# Properties predicted by machine learning for real and hypothetical materials

- In2Te5 (Cc), interstitial Cl: an ML model of the study of a defect (r²SCAN+rVV10, against HSE06's band edges) (remark: further charges may be stable) formation energy of the defect with the Fermi level at mid-gap, under growth conditions that favour it 1.19 eV
- SbYS3 (P21/m), interstitial S, in the growth that favours it most: ML-r²SCAN+rVV10 with HSE06 band edges (remark: further charges may be stable) formation energy for E_F in the middle of the band gap 1.01 eV
- PtS (P42/m), H on S's site, in the growth that favours it most: ML-r²SCAN with HSE06 band edges (remark: further charges may be stable) formation energy for E_F in the middle of the band gap 1.42 eV
- In2MgGeAs4 (I-42m), V_In, in the growth that favours it most: ML-r²SCAN+rVV10 with HSE06 band edges (remark: further charges may be stable) formation energy for E_F in the middle of the band gap 2.40 eV
- BeZnO2 (Pca2_1), H_i: an ML model of the study of a defect (r²SCAN, against HSE06's band edges) (remark: further charges may be stable) formation energy of the defect with the Fermi level at mid-gap, under growth conditions that favour it 1.23 eV
- CoSbS3 (R-3), Sn_S, in the growth that favours it most: ML-r²SCAN+rVV10 with HSE06 band edges (remark: further charges may be stable) formation energy for E_F in the middle of the band gap 2.34 eV
- Cu2ZnSiS4 (copper zinc silicon sulfide) (Pmn2_1), Ge_Si, in the growth that favours it most: ML-r²SCAN with HSE06 band edges (remark: further charges may be stable) formation energy for E_F in the middle of the band gap 0.22 eV
- InMg2AgSe4 (I-42m), N_Se, in the growth that favours it most: ML-r²SCAN+rVV10 with HSE06 band edges (remark: further charges may be stable) formation energy for E_F in the middle of the band gap 3.18 eV
- orthorhombic iron disilicide, C_Si, in the growth that favours it most: ML-r²SCAN with HSE06 band edges (remark: further charges may be stable) formation energy for E_F in the middle of the band gap 3.22 eV
- Y2Si2O7 (yttrium pyrosilicate) (P2_1/c), Mg_i: an ML model of the study of a defect (r²SCAN, against HSE06's band edges) (remark: further charges may be stable) formation energy of the defect with the Fermi level at mid-gap, under growth conditions that favour it 0.64 eV
- Zr3Sn2S8 (C2/m), O on S's site, in the growth that favours it most: ML-r²SCAN+rVV10 with HSE06 band edges (remark: further charges may be stable) formation energy for E_F in the middle of the band gap 0.44 eV
- BeCdS2 (Pna2_1), N_S, in the growth that favours it most: ML-r²SCAN with HSE06 band edges (remark: further charges may be stable) formation energy for E_F in the middle of the band gap 2.04 eV
- Ho3LiGe2O8F2 (C2/c), Cl_O, in the growth that favours it most: ML-r²SCAN with HSE06 band edges (remark: further charges may be stable) formation energy for E_F in the middle of the band gap 1.59 eV
- Ta2SbS10 (P21212), Se on S's site, in the growth that favours it most: ML-r²SCAN with HSE06 band edges (remark: further charges may be stable) formation energy for E_F in the middle of the band gap 0.06 eV
- W2InCuO8 (C2/c), Cl_O, in the growth that favours it most: ML-r²SCAN with HSE06 band edges (remark: further charges may be stable) formation energy for E_F in the middle of the band gap 2.54 eV
- Cd2Zn2SSe3 (C2/m), In on Zn's site: an ML model of the study of a defect (r²SCAN+rVV10, against HSE06's band edges) (remark: further charges may be stable) formation energy of the defect with the Fermi level at mid-gap, under growth conditions that favour it -0.23 eV